# Learned estimates of DFT results (not first-principles results)

Formula & Functional & Remark & Electron barrier from the first layer into the second [eV] \\
\hline
In0.0625Ga0.9375P0.3125Sb0.6875/GaSb heterostructure, pseudomorphic on InP(001) & ML-HSE06 with spin–orbit coupling & this method failed a lab check & 0.21 \\
MgS/ZnS0.5Te0.5 heterostructure, pseudomorphic on GaAs(110) & ML-HSE06 with spin–orbit coupling & this method failed a lab check & -0.21 \\
GaAs0.875Sb0.125/Al0.75Ga0.25As0.625P0.375 on In0.25Al0.75As(001) & ML-HSE06 with spin–orbit coupling & this method failed a lab check & 0.19 \\
CdS/InAs0.4375P0.5625 heterostructure, pseudomorphic on InP(001) & ML-HSE06 with spin–orbit coupling & this method failed a lab check & -0.01 \\
In0.25Ga0.75As0.625Sb0.375/In0.875Al0.125P heterostructure, pseudomorphic on InP(110) & ML-HSE06 with spin–orbit coupling & this method failed a lab check & 0.13 \\
ZnSe0.8125Te0.1875/InP heterostructure, pseudomorphic on InP(001) & ML-HSE06 with spin–orbit coupling & this method failed a lab check & -0.35 \\
In0.3125Ga0.6875Sb/In0.5Al0.5Sb heterostructure, pseudomorphic on In0.875Al0.125As(001) & ML-HSE06 with spin–orbit coupling & this method failed a lab check & 0.35 \\
In0.125Ga0.875As/In0.1875Al0.8125As0.0625P0.9375 on CdS(001) & ML-HSE06 with spin–orbit coupling & this method failed a lab check & 0.25 \\
In0.25Al0.75Sb/In0.5625Al0.4375Sb heterostructure, pseudomorphic on In0.875Al0.125Sb(001) & ML-HSE06 with spin–orbit coupling & this method failed a lab check & -0.27 \\
GaSb/In0.0625Al0.9375As heterostructure, pseudomorphic on GaSb(001) & ML-HSE06 with spin–orbit coupling & this method failed a lab check & -0.13 \\
Al0.5Ga0.5As0.125Sb0.875/MgSe0.25Te0.75 heterostructure, pseudomorphic on InP(110) & ML-HSE06 with spin–orbit coupling & this method failed a lab check & 0.11 \\
In0.1875Al0.8125As0.375Sb0.625/In0.6875Al0.3125As heterostructure, pseudomorphic on GaSb(001) & ML-HSE06 with spin–orbit coupling & this method failed a lab check & -0.89 \\
Si0.25Ge0.75/Zn0.375Cd0.625S heterostructure, pseudomorphic on GaP(001) & ML-HSE06 with spin–orbit coupling & this method failed a lab check & -0.30 \\
CdS/Hg0.0625Mg0.9375S0.5625Te0.4375 heterostructure, pseudomorphic on GaAs0.875P0.125(001) & ML-HSE06 with spin–orbit coupling & this method failed a lab check & 1.05 \\
Hg0.4375Zn0.5625S0.5Se0.5/Zn0.8125Cd0.1875Se heterostructure, pseudomorphic on GaAs(110) & ML-HSE06 with spin–orbit coupling & this method failed a lab check & 0.74 \\
In0.9375Ga0.0625P/In0.0625Ga0.9375As0.3125Sb0.6875 heterostructure, pseudomorphic on GaAs(001) & ML-HSE06 with spin–orbit coupling & this method failed a lab check & 0.28 \\
InP/Zn0.5625Cd0.4375Se heterostructure, pseudomorphic on InP(001) & ML-HSE06 with spin–orbit coupling & this method failed a lab check & 0.01 \\
Al0.3125Ga0.6875Sb/In0.1875Al0.8125As0.6875Sb0.3125 heterostructure, pseudomorphic on InAs(001) & ML-HSE06 with spin–orbit coupling & this method failed a lab check & -0.14 \\
Al0.4375Ga0.5625As/GaAs heterostructure, pseudomorphic on Si0.03Ge0.97(001) & ML-HSE06 with spin–orbit coupling & this method failed a lab check & -0.35 \\
Si0.28125Ge0.71875/In0.0625Al0.9375As on GaAs(110) & ML-HSE06 with spin–orbit coupling & this method failed a lab check & 0.07 \\
In0.375Ga0.625As/In0.6875Ga0.3125As0.375P0.625 heterostructure, pseudomorphic on GaAs(001) & ML-HSE06 with spin–orbit coupling & this method failed a lab check & 0.13 \\
GaAs0.4375Sb0.5625/In0.25Al0.75As0.625Sb0.375 heterostructure, pseudomorphic on InP(001) & ML-HSE06 with spin–orbit coupling & this method failed a lab check & 0.43 \\
GaAs0.0625P0.9375/Al0.0625Ga0.9375P on InP(001) & ML-HSE06 with spin–orbit coupling & this method failed a lab check & -0.01 \\
In0.9375Ga0.0625As/In0.5Ga0.5As0.5Sb0.5 heterostructure, pseudomorphic on In0.4375Ga0.5625Sb(001) & ML-HSE06 with spin–orbit coupling & this method failed a lab check & 0.33 \\
In0.0625Al0.9375P/In0.125Al0.875As0.9375P0.0625 heterostructure, pseudomorphic on Al0.75Ga0.25P(001) & ML-HSE06 with spin–orbit coupling & this method failed a lab check & 0.06 \\
GaAs0.5P0.5/In0.5625Al0.0625Ga0.375P heterostructure, pseudomorphic on GaAs(001) & ML-HSE06 with spin–orbit coupling & this method failed a lab check & -0.12 \\
Al0.625Ga0.375As/AlAs0.75Sb0.25 heterostructure, pseudomorphic on InP(001) & ML-HSE06 with spin–orbit coupling & this method failed a lab check & -0.03 \\
Al0.5625Ga0.4375N/Mg0.125Zn0.875O heterostructure, pseudomorphic on ZnO(0001) & ML-HSE06 with spin–orbit coupling & this method failed a lab check & -0.82 \\
InP0.9375Sb0.0625/GaSb heterostructure, pseudomorphic on GaSb(001) & ML-HSE06 with spin–orbit coupling & this method failed a lab check & 0.50 \\
Cd0.6875Mg0.3125S/Zn0.75Mg0.25S0.375Se0.5625Te0.0625 heterostructure, pseudomorphic on GaAs(001) & ML-HSE06 with spin–orbit coupling & this method failed a lab check & 0.55 \\
GaAs/In0.1875Ga0.8125P heterostructure, pseudomorphic on InAs(110) & ML-HSE06 with spin–orbit coupling & this method failed a lab check & 0.30 \\
In0.5Ga0.5P/GaAs0.0625P0.9375 heterostructure, pseudomorphic on Al0.9375Ga0.0625As(110) & ML-HSE06 with spin–orbit coupling & this method failed a lab check & -0.06 \\